ML-r²SCAN+rVV10 gives ordered Hf₀.₅Ti₁.₅CS (P3m1, trigonal) a predicted band gap of 0.00 eV.